Estimated by a model fitted to DFT

rhombohedral B$_{13}$C$_2$(01$\bar{1}$2)/orthorhombic Zr$_3$AlN(001)
functional: ML-predicted r²SCAN+rVV10
ideal work of separation (W$_{sep}$): 4.18 J m⁻²

tetragonal Ta$_5$Si$_3$(110)/orthorhombic ScAlO$_3$(001)
functional: ML-predicted r²SCAN+rVV10
remark: this method failed a lab check: work of separation
ideal work of separation (W$_{sep}$): 2.04 J m⁻²